Calculated results with some random noise added

| crystal | symmetry | case | theory | remark | result |
|---|---|---|---|---|---|
| cubic Sc2O3 | #206 | magnesium–aluminum complex (Mg_Sc–Al_Sc) | approximate DFT-HSE06 | the host may rearrange around Al_Sc–Mg_Sc(+1); the host may rearrange around Al_Sc–Mg_Sc(+2) | double donor level (+2/+1) above E_v 0.3 eV |
| B1 MgO | - | substitutional lithium impurity at the magnesium site (Li_Mg) | approximate DFT-HSE06 | - | acceptor level (0/-1) above E_v 0.5 eV |
| diamond cubic Si | Fd-3m | Au on Si's site next to interstitial vanadium (V, which isn't a vacancy) | approximate DFT-HSE06 | - | double donor level (+2/+1) above E_v -0.22 eV |
| θ-Al2O3 | C2/m | F on O's site next to F on O's site | approximate DFT-HSE06 | - | transition level (+2/0) above E_v 5.19 eV |